| Compound | Space group | Method | Drude plasma energy ħΩ_p [eV] |
|---|---|---|---|
| V2Ru3Si | P-3m1 | ML-r2SCAN meta-GGA | 2.35 |